Estimated by a model fitted to DFT

Crystal	Theory	Remark	Work of separation (WoS) [J/m²]
orthorhombic TiSi(110) deposited on orthorhombic Sr$_{3}$GeO(100)	ML-predicted r²SCAN+rVV10	this method failed a lab check: work of separation	1.65